| Formula | Space group | Theory | Reflectance (550 nm) [%] |
|---|---|---|---|
| In2Y2HF2 | No. 215 | ML-r2SCAN meta-GGA | 52 |